Compound; Symmetry; Method; High-frequency relative permittivity
CaMg2B4Rh8O21; P-1; ML-HSE06, on the structure from r²SCAN+U; 5.38